Estimates, from a fitted model

For each compound: ML-estimated incompressibility [GPa]; ML-estimated hardness [GPa]
Sn₂TeSe: 38.6, 0.85
cubic Ta₃.₄Mo₀.₆ (space group Im3̄m): 201, 3.33
Ga₂O₇PbPr₂: 131, 7.4
RbAl₂SO₃F₅: 36.3, 3.84
Y₆TeO₁₁: 139, 8.2
MoSe: 52, 2.95
HfTi2NO2: 218, 14.0
orthorhombic InHS₂ (space group Pmn2₁): 31.6, 2.02